# Machine-learning estimates for known or invented materials

When C12H9BrN4Pt (space group C2/c, monoclinic) is calculated with ML-r2SCAN+rVV10, the estimated lowest direct energy gap with spin–orbit effects is 2.36 eV.

We ran ML-r2SCAN+rVV10 on CeI2Cl6 (space group C2/c, monoclinic) and found that its estimated lowest direct energy gap with spin–orbit effects is 0.50 eV.

When SrLaPSe (space group R3m, rhombohedral) is calculated with ML-HSE06, the estimated lowest direct energy gap with spin–orbit effects is 1.78 eV.

We ran ML-r²SCAN on Pb3Ga10HfO20 (space group C2/m, monoclinic) and found that its estimated lowest direct energy gap with spin–orbit effects is 3.47 eV.

We ran ML-HSE06 on Na2CeSb2S6 (space group C2/m, monoclinic) and found that its estimated lowest direct energy gap with spin–orbit effects is 1.27 eV.

We ran ML-r2SCAN+rVV10 on Li14Sn2Te9 (space group P-1) and found that its estimated lowest direct energy gap with spin–orbit effects is 1.67 eV.

When CsScSe4 (space group P4/nbm, tetragonal) is calculated with ML-r2SCAN+rVV10, the estimated lowest direct energy gap with spin–orbit effects is 1.34 eV.

We ran ML-HSE06 on CsSnSiF6 (space group Pmm2) and found that its estimated lowest direct energy gap with spin–orbit effects is 3.21 eV.

We ran ML-HSE06 on Hf(AsO4)F (space group Pnma, orthorhombic) and found that its estimated lowest direct energy gap with spin–orbit effects is 6.36 eV.

When Fr3Cd4Fe2Br3Cl6 (space group P1) is calculated with ML-r2SCAN+rVV10, the estimated lowest direct energy gap with spin–orbit effects is 1.29 eV.

When BaMoN3 (space group C2/m) is calculated with ML-r²SCAN, the estimated lowest direct energy gap with spin–orbit effects is 0.89 eV.

We ran ML-r2SCAN+rVV10 on NaRb4KSb2 (space group P-6m2) and found that its estimated lowest direct energy gap with spin–orbit effects is 0.49 eV.

When SrGaNbO5 (space group C2, monoclinic) is calculated with ML-r²SCAN, the estimated lowest direct energy gap with spin–orbit effects is 3.60 eV.

We ran ML-r²SCAN on NbBi3(TaO4)6 (space group R3) and found that its estimated lowest direct energy gap with spin–orbit effects is 1.32 eV.

When Ba3LaYS6 (space group R-3c, rhombohedral) is calculated with ML-HSE06, the estimated lowest direct energy gap with spin–orbit effects is 3.29 eV.

We ran ML-HSE06 on KZnScTe3 (space group Cmcm) and found that its estimated lowest direct energy gap with spin–orbit effects is 1.40 eV.